Estimated by a model fitted to DFT

| crystal | method | work of separation [J/m²] |
|---|---|---|
| F-43m AgI(100) on P21/c HfO2(11-1) | ML-estimated r²SCAN+rVV10 | 0.4 |
| hexagonal LaGa<sub>2</sub>(10-12)/cubic Fe(110) interface | ML-estimated r²SCAN+rVV10 | 2.6 |